Values estimated by a neural network for known or invented materials (not calculations).

Formula	Space group	Functional	Shear modulus [GPa]
MgRhCuPd	F-43m	ML-r2SCAN meta-GGA	48.2
Zn₃Sb₃Ir₂Pd	#160	ML-r2SCAN+rVV10	36.2